Q: What does ML-HSE06+D3 give for GeOCl$_{2}$ (P6$_{3}$/mmc, no. 194)?
A: The predicted band gap is 4.72 eV.

Q: What does ML-HSE06 give for beta-quartz-type BeF$_{2}$?
A: The predicted band gap is 10.30 eV.

Task: estimate the ML-HSE06 result for Cu$_{2}$BeGeTe$_{4}$ (Pc, no. 7).
Answer: predicted band gap 0.76 eV

Task: estimate the ML-HSE06+D3 result for Li6Sc3Sb3Se4S8 (Pnma).
Answer: predicted band gap 2.11 eV

Task: estimate the ML-HSE06 result for Na2AgMnF8 (Cmmm).
Answer: predicted band gap 2.59 eV

Q: What does ML-HSE06 give for CaTi$_{3}$Ga$_{12}$Rh$_{8}$ (Cmcm, no. 63)?
A: The predicted band gap is 0.00 eV.

Q: What does ML-G0W0 with spin-orbit coupling give for BaMgMoO$_{5}$ (C2/m, no. 12)?
A: The predicted band gap is 4.69 eV.

Q: What does ML-G0W0 with spin-orbit coupling give for Mo$_{3}$N$_{6}$S$_{4}$ (C2, no. 5)?
A: The predicted band gap is 1.53 eV.

Q: What does ML-HSE06+D3 give for AgAcSe$_{2}$ (I$\bar{4}$2d, no. 122)?
A: The predicted band gap is 1.98 eV.

Q: What does ML-G0W0 with spin-orbit coupling give for Li$_{2}$In$_{2}$SiS$_{6}$ (Cc, no. 9)?
A: The predicted band gap is 3.86 eV.

Q: What does ML-HSE06 give for LiCuAl$_{2}$S$_{4}$ (Pmn2$_{1}$, no. 31)?
A: The predicted band gap is 3.63 eV.

Q: What does ML-HSEsol give for MgAl$_{4}$Te$_{7}$ (P2$_{1}$, no. 4)?
A: The predicted band gap is 2.48 eV.